Output of a DFT surrogate for possibly hypothetical materials (not simulated directly):

Task: estimate the ML-HSE06 result for BeBaTe2 in P2_1, no. 4.
Answer: estimated energy band gap 2.30 eV

Q: What does ML-r2SCAN+rVV10 with HSE06 band edges give for substitutional Al on the Mg site (Al(Mg)) in Cd3MgTe4 in I-42m, no. 121 (remark: further charges may be stable)?
A: The (0/−1) thermodynamic transition level above the valence band edge is 2.14 eV.

Q: What does ML-r2SCAN give for Zn2CoMg8 in Pmmm, no. 47?
A: The formation energy from the elements is 0.04 eV per atom.

Task: estimate the ML-r2SCAN+U result for the (331) PuAcRb2O6 surface in Fm-3m, no. 225 (from the bulk band edges).
Answer: ionization potential (IP) 5.19 eV

Q: What does ML-HSE06 give for the (10-10) GaZn3YRaO7 surface in P6_3mc, no. 186 (from the bulk band edges)?
A: The ionization potential (IP) is 6.35 eV.

Task: estimate the ML-r2SCAN with HSE06 band edges result for the Sc3In/InP(100) interface (remark: this method failed a lab check).
Answer: electron injection barrier 0.09 eV

Task: estimate the ML-r2SCAN result for silicon scandium oxide glass (Si0.58Sc0.42O1.79) (remark: a learned potential made the glass).
Answer: per-atom formation energy -3.20 eV per atom

Q: What does ML-r2SCAN give for Hf-doped hcp-Co at 450 K?
A: The grain boundary segregation free energy is -0.69 eV.

Q: What does ML-HSE06 give for PbNi3V5Mn3O19 in P-1, no. 2?
A: The estimated energy band gap is 2.72 eV.

Q: What does ML-r2SCAN with HSE06's shift give for Se-Ag-Sn glass (36 at.% Ag and 19 at.% Sn, balance Se) (remark: a learned potential made the glass; this method failed a lab check)?
A: The estimated optical band gap Eg from the Tauc plot is 0.94 eV.

Task: estimate the ML-r2SCAN+rVV10 result for the (001) Ge12H36AgBiBr12N4 surface in P-1, no. 2 (from the bulk band edges).
Answer: ionization potential (IP) 5.80 eV

Task: estimate the ML-r2SCAN result for Ra3YbGe4BiO15 in P-6c2, no. 188.
Answer: estimated energy band gap 0.83 eV

Q: What does ML-PBEsol give for the (511) surface of Be12As7S2 in C2/m?
A: The E_vac − EF is 4.79 eV.

Q: What does ML-r2SCAN+rVV10 give for the (31-1) Au9ZnAl6Mg2Ca6 surface in P2/m, no. 10?
A: The γ_surf is 1.06 J/m².

Task: estimate the ML-HSE06 with spin–orbit coupling result for CdS0.75Te0.25/InAs on InP(001) (remark: this method failed a lab check).
Answer: VBO (CdS0.75Te0.25 − InAs) -0.73 eV

Task: estimate the ML-r2SCAN and r2SCAN+rVV10 result for Sr4GeBr4 in C2/m, no. 12.
Answer: ε(0) 10.2

Task: estimate the ML-r2SCAN result for glassy Fe-B-Mo (28 at.% B and 6 at.% Mo, balance Fe) (remark: a learned potential made the glass).
Answer: density 7.42 g cm⁻³

Task: estimate the ML-r2SCAN+U result for Cu8Co2O5(PO4)4 in P42/m (remark: without LO-TO splitting).
Answer: highest optical phonon frequency at Γ 1116 cm⁻¹

Q: What does ML-r2SCAN+rVV10 give for Mg6AsPN2 in Pmn2_1, no. 31?
A: The K0 is 91 GPa.

Task: estimate the ML-r2SCAN+D4 result for MnCo2Se4 in Fd-3m, no. 227.
Answer: formation energy from the elements -0.51 eV per atom

Q: What does ML-r2SCAN give for Ag2HgThTi4O12 in Immm?
A: The K0 is 176 GPa.

Task: estimate the ML-r2SCAN+U result for Mn9BaRb2O19 in P2_1, no. 4.
Answer: G 36.9 GPa

Task: estimate the ML-r2SCAN result for ScKAs2O7 in C2, no. 5.
Answer: high-frequency relative permittivity 3.06

Task: estimate the ML-r2SCAN with hybrid band edges result for amorphous B0.7Y0.3O1.5 on a 4H-SiC substrate (remark: a learned potential made the glass; this method failed a lab check).
Answer: conduction band offset (barrier for electrons) 2.04 eV